crystal & symmetry & theory & remark & highest-frequency Γ mode without LO–TO splitting [cm-1] \\
\hline
Al$_{2}$BiS$_{4}$ & P4/nnc & ML-r2SCAN+rVV10 & without LO-TO splitting & 521 \\
VIrCaO$_{6}$ & C2/c & ML-r2SCAN & without LO-TO splitting & 740 \\
Cu$_{2}$Zr$_{3}$Ba$_{3}$Rb$_{2}$S$_{11}$ & P222$_{1}$ & ML-HSEsol & without LO-TO splitting & 405 \\
SrNiP2O7 & P21/c & ML-r2SCAN+U & without LO-TO splitting & 1224 \\
VCrF$_{8}$ & P1 & ML-r2SCAN+U & without LO-TO splitting & 758 \\
Rh$_{12}$Cu$_{14}$Nb$_{4}$MnMg$_{7}$ & P3m1 & ML-r2SCAN & without LO-TO splitting & 317 \\
Al$_{2}$MgLi$_{2}$S$_{5}$ & P2$_{1}$ & ML-r2SCAN & without LO-TO splitting & 485 \\
KCu3S2 & C2/m & ML-r2SCAN+rVV10 & without LO-TO splitting & 314 \\
hexagonal In$_{2}$ZnS$_{4}$ & P3m1 & ML-r2SCAN+rVV10 & without LO-TO splitting & 388 \\
Ga$_{4}$Al$_{2}$Nb$_{9}$N$_{21}$ & Pnma & ML-r2SCAN & without LO-TO splitting & 873 \\
CoK$_{2}$F$_{4}$ & C2/m & ML-r2SCAN+U & without LO-TO splitting & 454 \\
ZnSiN$_{2}$ & Pna2$_{1}$ & ML-r2SCAN & without LO-TO splitting & 927 \\
ZrNb4N & R3 & ML-r2SCAN & without LO-TO splitting & 516 \\
IrSI & P4/nmm & ML-r2SCAN+U & without LO-TO splitting & 410 \\
NbO$_{5}$V & P4/nmm & ML-HSE06 & without LO-TO splitting & 1058 \\
C$_{6}$ON$_{2}$S$_{4}$F & Cmc2$_{1}$ & ML-r2SCAN+rVV10 & without LO-TO splitting & 1944 \\
TaBa$_{3}$F$_{11}$ & Cmcm & ML-r2SCAN+rVV10 & without LO-TO splitting & 610 \\
YSmS$_{3}$ & Pnma & ML-r2SCAN & without LO-TO splitting & 335 \\
MnRa$_{2}$S$_{3}$ & Pnma & ML-r2SCAN+rVV10 & without LO-TO splitting & 304 \\
FeMnLiO$_{3}$ & Cm & ML-r2SCAN+U & without LO-TO splitting & 636 \\
LiHfMnH6 & F-43m & ML-r2SCAN & without LO-TO splitting & 1856 \\
ScLaBaO$_{4}$ & I4mm & ML-r2SCAN+U & without LO-TO splitting & 588 \\
InCs$_{3}$H$_{5}$ & P4/mbm & ML-r2SCAN & without LO-TO splitting & 1609 \\
LiTaTeO6 & P43212 & ML-r2SCAN & without LO-TO splitting & 899 \\
Al$_{2}$Cd$_{2}$S$_{3}$Se & C2 & ML-r2SCAN+rVV10 & without LO-TO splitting & 447 \\
Fe$_{2}$YGdCaO$_{7}$ & P$\bar{1}$ & ML-r2SCAN+U & without LO-TO splitting & 687 \\
MgSiO$_{3}$ & C2/c & ML-r2SCANh & without LO-TO splitting & 1119 \\
MgSeO$_{4}$ & P$\bar{1}$ & ML-r2SCANh & without LO-TO splitting & 978 \\
MoCs$_{2}$O$_{4}$ & Pnma & ML-r2SCANh & without LO-TO splitting & 929 \\
AlGaAgP$_{5}$ & I$\bar{4}$ & ML-r2SCAN & without LO-TO splitting & 466 \\
Ra$_{3}$Si$_{2}$B$_{6}$O$_{16}$ & P$\bar{1}$ & ML-r2SCAN & without LO-TO splitting & 1388 \\
RhCuMg$_{2}$O$_{5}$ & Cmc2$_{1}$ & ML-r2SCAN & without LO-TO splitting & 656 \\